# Predictions of a model fitted to DFT for materials that may not exist (not calculations)

| Compound | Method | Remark | CBM of the film relative to the substrate [eV] |
|---|---|---|---|
| NaCl(100)/LaOF(001) heterojunction, fit 3 | ML-r²SCAN+rVV10 with HSE06 band edges | - | -0.8 |
| Fm-3m K2Te(111) on Pnma NdBO3(011) | ML-r²SCAN+rVV10 with HSE06 band edges | 4f levels left out | -1.5 |
| ZnPtF6(01-12)/GaSe(0001) [P6_3/mmc] heterojunction | ML-r²SCAN+rVV10 with HSE06 band edges | - | -1.4 |
| K2SnCl6(100)/La2SiO5(010) heterojunction | ML-r²SCAN+rVV10 with HSE06 band edges | - | -3.4 |
| CaMg2Bi2(0001)/SrCaSn(100) heterojunction | ML-r²SCAN+rVV10 with HSE06 band edges | - | 0.2 |
| I41/amd YVO4(110) on Fd-3m Si(100), fit 4 | ML-r²SCAN+rVV10 with HSE06 band edges | - | -0.4 |
| BaO(100)/BaCl2(001) heterojunction | ML-r²SCAN+rVV10 with HSE06 band edges | - | -1.0 |
| SrF2(110)/RbLuO2(10-14) heterojunction | ML-r²SCAN+rVV10 with HSE06 band edges | - | 0.2 |
| MgAl2Se4(0001)/Sr2Nb2O7(010) heterojunction | ML-r²SCAN+rVV10 with HSE06 band edges | - | 0.0 |
| As2Te3(100)/ZnSe2(100) heterojunction | ML-r²SCAN+rVV10 with HSE06 band edges | - | -0.7 |
| Cu2CdGeTe4(110)/Y2O3(110) heterojunction | ML-r²SCAN+rVV10 with HSE06 band edges | - | -2.8 |
| MgO(100)/Mg2Ge(111) heterojunction, fit 2 | ML-r²SCAN+rVV10 with HSE06 band edges | - | 2.2 |
| Cu2CdSiSe4(110)/SrGd2O4(001) heterojunction | ML-r²SCAN+rVV10 with HSE06 band edges | 4f levels left out | -1.9 |
| CuScS2(11-20)/Si(110) heterojunction, fit 2 | ML-r²SCAN+rVV10 with HSE06 band edges | - | 0.2 |
| Ba2HfS4(001)/GaAs(110) heterojunction, fit 2 | ML-r²SCAN+rVV10 with HSE06 band edges | - | -1.2 |
| MgCl2(0001)/K2PdCl4(100) heterojunction | ML-r²SCAN+rVV10 with HSE06 band edges | - | 0.4 |